Surrogate-model predictions for possibly hypothetical materials (not simulated directly)

[ML-r²SCAN+rVV10 with HSE06 band edges] monolayer HfS₂/Td-WTe₂ interface (remark: this method failed a lab check): n-SBH = 0.2 eV
[ML-HSE06, on the structure from r²SCAN+rVV10] O₄Sr₂Zr in I4/mmm: ε∞ (HSE06) = 3.7
[ML-r2SCAN meta-GGA] Ge₃Nb₃Sc₂ in P6₃/mcm, Sc_Nb + Nb_Sc antisite pair, charge: 0: close anti-site pair energy = 0.7 eV
[ML-r²SCAN+rVV10] Pb₂S₄Th in I-42d, (101) face: specific surface energy = 0.6 J m-2
[ML-r²SCAN+U+rVV10] Cl₁₈Na₄RhTiW₂ in P-1, (010) face, from the bulk band edges: ionization potential = 6.4 eV
[ML-r2SCAN meta-GGA] BaCaLuO₆Pa in Pc (remark: without LO-TO splitting): highest-frequency Γ mode without LO–TO splitting = 704 1/cm
[ML-r²SCAN+rVV10] CuH₁₄N₄O₁₂Ti₆ in P-1: hole effective mass mp* = 19 m_0
[ML-RPBE] Au5Zn3 in Cmmm, (021) surface: RPBE adsorption energy of N = 2.0 eV